Estimated by a model fitted to DFT

HfSiO4 [I41/amd], vanadium migration by the interstitial mechanism, zircon-type, charge 0 / surrogate HSE06 hybrid DFT / migration barrier 0.89 eV
InGaAs2 [P-4m2], Mo migration by the interstitial mechanism, ordered zinc-blende, charge +1 / surrogate r2SCAN meta-GGA / migration barrier 0.66 eV
3C-carborundum, vacancy-assisted diffusion of substitutional N on C sites, q = -1 / ML-predicted r2SCAN meta-GGA / migration barrier 4.1 eV
zinc-blende ZnTe, interstitial N (Nᵢ) diffusion, q = +1 / estimated HSE06 hybrid DFT / migration barrier 0.94 eV
SnO [P4/nmm], Pd migration by the interstitial mechanism, tetragonal, charge 0 / estimated r2SCAN meta-GGA / migration barrier 0.72 eV
ZrSiO4 [I41/amd], Pt migration by the interstitial mechanism, zircon-type, charge 0 / ML-estimated r2SCAN meta-GGA / migration barrier 0.58 eV
bcc wolfram, vacancy-assisted diffusion of substitutional Mn on W sites / ML-estimated r2SCAN meta-GGA / migration barrier 1.97 eV
GaN [P63mc], P migration by the interstitial mechanism, wurtzite, charge +1 / ML-predicted r2SCAN meta-GGA / migration barrier 1.21 eV
MgO [Fm-3m], P migration by the vacancy mechanism, rock-salt, on Mg's site, paired with a vacancy of Mg, charge -1 / ML-HSE06 hybrid DFT / migration barrier 2.67 eV
α-quartz germanium oxide, interstitial W (Wᵢ) diffusion, q = +3 / ML-predicted r2SCAN meta-GGA / migration barrier 1.35 eV
BAs [F-43m], Ti migration by the interstitial mechanism, zinc-blende, charge +4 / surrogate HSE06 hybrid DFT / migration barrier 2.82 eV
zinc-blende aluminium arsenide, vacancy-assisted diffusion of substitutional Mo on Al sites, q = 0 / ML-predicted HSE06 hybrid DFT / migration barrier 2.16 eV
ZnO [P63mc], Ru migration by the interstitial mechanism, wurtzite, charge +2 / estimated r2SCAN meta-GGA / migration barrier 1.56 eV
Y3Al5O12 [Ia-3d], Br migration by the interstitial mechanism, garnet, charge -1 / ML-estimated HSE06 hybrid DFT / migration barrier 1.02 eV
rhombohedral lithium metatantalate, interstitial vanadium diffusion, q = +5 / surrogate r2SCAN meta-GGA / migration barrier 3.04 eV
fluorite-type calcium difluoride, interstitial In (Inᵢ) diffusion, q = +3 / surrogate r2SCAN meta-GGA / migration barrier 2.29 eV
orthorhombic disilicon dinitride oxide, interstitial Mn (Mnᵢ) diffusion, q = +3 / ML-predicted r2SCAN meta-GGA / migration barrier 0.59 eV
AlN [P63mc], Ta migration by the vacancy mechanism, wurtzite, on Al's site, paired with a vacancy of Al, charge -1 / surrogate HSE06 hybrid DFT / migration barrier 2.91 eV
zinc-blende gallium(III) arsenide, vacancy-assisted diffusion of substitutional Fe on Ga sites, q = -3 / ML-predicted HSE06 hybrid DFT / migration barrier 2.01 eV
β-trisilicon tetranitride, interstitial Ga (Gaᵢ) diffusion, q = +3 / ML-HSE06 hybrid DFT / migration barrier 0.16 eV
ZnS [F-43m], Be migration by the vacancy mechanism, zinc-blende, on Zn's site, paired with a vacancy of Zn, charge -2 / ML-r2SCAN meta-GGA / migration barrier 1.54 eV
bixbyite indium sesquioxide, interstitial Te (Teᵢ) diffusion, q = +6 / ML-predicted r2SCAN meta-GGA / migration barrier 2.15 eV
β-gallia, vacancy-assisted diffusion of substitutional W on Ga sites, q = 0 / ML-predicted r2SCAN meta-GGA / migration barrier 2.94 eV
ordered ferroelectric Hf₀.₅Zr₀.₅O₂, interstitial S (Sᵢ) diffusion, q = 0 / estimated r2SCAN meta-GGA / migration barrier 0.97 eV
zinc-blende gallium(III) antimonide, vacancy-assisted diffusion of substitutional Si on Ga sites, q = -2 / ML-predicted r2SCAN meta-GGA / migration barrier 1.84 eV
cuprite dicopper oxide, interstitial Mn (Mnᵢ) diffusion, q = +2 / estimated r2SCAN meta-GGA / migration barrier 0.41 eV
corundum aluminium oxide, interstitial Ta (Taᵢ) diffusion, q = +3 / ML-predicted r2SCAN meta-GGA / migration barrier 3.48 eV
bixbyite yttrium(III) oxide, vacancy-assisted diffusion of substitutional W on Y sites, q = 0 / ML-estimated r2SCAN meta-GGA / migration barrier 3.41 eV
rhombohedral yttrium oxide fluoride, interstitial N (Nᵢ) diffusion, q = +3 / estimated r2SCAN meta-GGA / migration barrier 1.07 eV
tetragonal strontium titanium oxide, interstitial F (Fᵢ) diffusion, q = +1 / surrogate r2SCAN meta-GGA / migration barrier 1.76 eV
TaN [P-6m2], Pd migration by the vacancy mechanism, WC-type, on N's site, paired with a vacancy of N / ML-predicted r2SCAN meta-GGA / migration barrier 4.69 eV
rhombohedral lanthanum aluminum oxide, interstitial Sn (Snᵢ) diffusion, q = +4 / ML-HSE06 hybrid DFT / migration barrier 2.22 eV